crystal	symmetry	functional	remark	predicted smallest direct gap [eV]
orthorhombic WSi2O7	I212121	ML-r²SCAN+rVV10	-	3.44
SmScSiO5	P212121	ML-r²SCAN	4f levels left out	5.10
cubic potassium chloride	Fm-3m	ML-HSE	-	6.65
triclinic Hf3ThZr2Zn3N10	P-1	ML-HSE	-	2.56
Cs3RbCd16Sb12	Pm	ML-HSE	-	0.30
monoclinic Ta2O2Cl3	C2/c	ML-r²SCAN	-	0.88
C8H4MgN2O4	Pnma	ML-r²SCAN+rVV10	-	3.09
monoclinic Ag2HgNi3Sb2S8	P21	ML-HSE	-	1.84
rhombohedral Cs2BrF	R-3m	ML-r²SCAN+rVV10	-	5.07
orthorhombic MgAs2O6	Pbcn	ML-HSE	-	4.70
GeAs2Se4	Pmn21	ML-HSE	-	1.23
monoclinic Zn3AsBr2Cl	Pm	ML-HSEsol	-	2.26